At the ML-DFT (r2SCAN) level, Sc7P5 in C2/m shows an ωp of 2.0 eV.
According to ML-r2SCAN+rVV10, SbMoPd2S5 in Imm2 has an ωp of 1.8 eV.
According to ML-DFT (r2SCAN), YHf₄N₅ in I4/m, tetragonal has a Drude plasma frequency calculated with r2SCAN of 7.5 eV.
At the ML-DFT (r2SCAN) level, SrCa₈Mg₄ in I4/mmm, tetragonal shows an ωp of 3.5 eV.
At the ML-r2SCAN+rVV10 level, LiC4 in R-3m shows an ωp of 5.8 eV.
According to ML-DFT (r2SCAN), Rh₂TiAs₂ in Cmc2₁, orthorhombic has an ωp of 2.1 eV.
At the ML-DFT (r2SCAN) level, HfPdIn in P6̄2m, hexagonal shows an ωp of 2.6 eV.
At the ML-r2SCAN+rVV10 level, Ba₅Y₃S₈ in R3̄m, rhombohedral shows an ωp of 3.8 eV.
According to ML-DFT (r2SCAN), ScHf₂Sn in P4/mmm, tetragonal has an ωp of 3.3 eV.
According to ML-DFT (r2SCAN), HfSc3In2Si2Ag8 in Cm has an ωp of 3.1 eV.
At the ML-DFT (r2SCAN) level, CoRe4B12Ir in Pm shows an ωp of 3.3 eV.
According to ML-DFT (r2SCAN), Y₄NbAl₃ in P4/mmm, tetragonal has an ωp of 3.0 eV.
According to ML-DFT (r2SCAN), Al₃Au₂Zn₂P₄ in P3̄m1, trigonal has an ωp of 3.4 eV.
According to ML-DFT (r2SCAN), LiIr₂B in P4/mmm, tetragonal has an ωp of 7.2 eV.
According to ML-DFT (r2SCAN), Ti₃NbMn₈ in P3m1, trigonal has an ωp of 1.6 eV.
According to ML-DFT (r2SCAN), Fe7NiPt6W2 in C2/m has an ωp of 3.7 eV.
According to ML-DFT (r2SCAN), La₆MgGa in I4/mmm, tetragonal has an ωp of 2.6 eV.
At the ML-DFT (r2SCAN) level, Tb4Ru13N4 in Cmmm shows an ωp of 3.4 eV.
At the ML-r2SCAN, from the Fermi surface level, La₃Pt₂Si₂N₃ in I4/mmm, tetragonal shows a mean plasma frequency of 3.6 eV.
At the ML-DFT (r2SCAN) level, Sc₃MgIr₂ in R3, rhombohedral shows an ωp of 2.3 eV.
According to ML-DFT (r2SCAN), La₂Pt₅Rh₃ in P4̄m2, tetragonal has an ωp of 3.3 eV.
At the ML-DFT (r2SCAN) level, MgAg₄Zn₃ in Pmm2, orthorhombic shows an ωp of 7.9 eV.
At the ML-DFT (r2SCAN) level, Ni₆EuS₂ in I4mm, tetragonal shows an ωp of 2.1 eV.
At the ML-DFT (r2SCAN) level, Hf4ZnC2Sb in P-6m2 shows an ωp of 4.0 eV.